Predictions of a model fitted to DFT for possibly hypothetical materials:

We ran ML-HSE06 on a (0001)-oriented rhombohedral BaIn14Se3S21 surface (space group R-3m) (from the bulk band edges) and found that its ionization potential (IP) is 6.5 eV.
We ran ML-r²SCAN on a (0 0 1)-oriented tetragonal CoPtH surface (space group P4/mmm) and found that its work function Φ is 5.0 eV.